Calculated results with some random noise added

Q: What does approximate DFT-HSE06 give for Sc on Hf's site next to a vacancy of O in HfO2 [Pca21]?
A: The donor level (+/0) above Ev is 3.94 eV.

Task: estimate the approximate DFT-HSE06 result for a Ga-for-Si substitution adjacent to F at an interstitial site (Ga_Si–Fᵢ) in 4H-SiC [P6₃mc] (remark: at or just beyond a band edge in HSE06).
Answer: donor level (+/0) above Ev 0.39 eV

Q: What does approximate DFT-r2SCAN give for Pd migration by the interstitial mechanism in Al2O3 [R-3c] (corundum, charge +2, unpaired electrons: 2) (remark: If the spin changes on the way, to 0 unpaired electrons, the barrier in r2SCAN could be as low as 2.42 eV; If the spin changes on the way, to 0 unpaired electrons, the barrier in HSE06 could be as low as 2.41 eV)?
A: The energy barrier for three-dimensional migration is 2.91 eV.